Output of a DFT surrogate.

Calculations on a vacancy on the Si sublattice (V(Si)) in Gd7O24ScSi6 (R3, No. 146) with ML-r2SCAN with HSE06 band edges (remark: further charges may be stable) yield a transition level above valence band (0/-1) of 2.31 eV.
With ML-HSE06, we obtain for a vacancy on the Nb sublattice (V(Nb)) in Ag3NbS2Se2 (Cmm2, No. 35) (remark: further charges may be stable) a transition level above valence band (0/-1) of 0.99 eV.